{"formula": "BaScPd", "sg": "No. 129", "xc": "ML-DFT-r2SCAN", "remark": "probably metallic, and in good metals electrons carry most of the heat", "minimal lattice thermal conductivity (k_min) [W/(m K)]": 0.281}
{"formula": "BaCuSb3", "sg": "No. 163", "xc": "ML-r2SCAN+rVV10", "solar-weighted absorptance of an optically thick sample [%]": 40.6}
{"formula": "Y3Pd8Zn", "sg": "No. 160", "xc": "ML-DFT-r2SCAN", "smallest eigenvalue of the unscreened plasma frequency tensor [eV]": 2.95}
{"formula": "CaPt2Cu3", "sg": "No. 191", "xc": "ML-DFT-r2SCAN", "ρλ [×10⁻¹⁶ Ω m²]": 13.8}
{"formula": "Rb2ScTlBr3Cl3", "sg": "No. 15", "xc": "ML-r2SCAN+rVV10", "predicted direct gap E_g,dir with spin-orbit coupling included [eV]": 3.35}
{"formula": "Lu3HfN4", "sg": "No. 166", "xc": "ML-DFT-r2SCAN", "V/N [Å^3/atom]": 12.7}
{"formula": "R3m MoS2(0001) on Fm-3m NaCl(100)", "xc": "ML-r2SCAN+rVV10", "minimum atom–atom distance between film and substrate [Å]": 3.33}
{"formula": "Ba3Pd2", "sg": "P63/mmc", "xc": "ML-DFT-r2SCAN", "intensity reflection coefficient at 450 nm [%]": 40.4}
{"formula": "ScAg5TeS3", "sg": "No. 13", "xc": "ML-r2SCAN+rVV10", "ρ [g/cm3]": 6.43}
{"formula": "Lu4MnNi4O12", "sg": "No. 14", "xc": "ML-r2SCAN+U", "Θ_CW [K]": -25}
{"formula": "Mg2ZnCdS4", "sg": "No. 121", "xc": "ML-r2SCAN+rVV10 shifted to the HSE06 gap", "n_⊥c (λ = 589 nm)": 2.21}
{"formula": "ZnIr2TiO6", "sg": "No. 146", "xc": "ML-r2SCAN+U shifted to the HSE06 gap", "zero-frequency electronic birefringence Δn(0)": 0.086}